Within ML-r²SCAN+rVV10 shifted to the HSE06 gap, CeVCl6 (space group P-6) is found to have a direct absorption at 589 nm of 0.7 per μm.

LuPbF5 (space group Immm) was studied in ML-r²SCAN shifted to the HSE06 gap, where its direct absorption at 589 nm equals 0.0 per μm.